| Compound | Functional | Remark | ΔEc (Cd0.875Mg0.125Se0.1875Te0.8125 relative to MgTe) [eV] |
|---|---|---|---|
| MgTe/Cd0.875Mg0.125Se0.1875Te0.8125 heterojunction, coherently strained to (001)-oriented CdSe0.125Te0.875 | ML-HSE06 + spin-orbit coupling | this method failed a lab check | -1.1 |